Estimates, from a fitted model

Columns: ML-estimated formation enthalpy [eV/atom]; ML-estimated highest phonon frequency [THz]
Li$_{2}$CdCl$_{4}$ [Pnma] -1.79 10
Cs$_{2}$Zn$_{3}$Se$_{4}$ -1.12 7.4
Cl$_{2}$S$_{3}$ -0.19 16
BrOF -0.44 24
AuI$_{3}$ -0.06 5.5
NdPSe$_{4}$ -1.04 13
Ni$_{2}$C$_{2}$ 0.16 26
FeMoH$_{2}$O$_{5}$ -1.56 68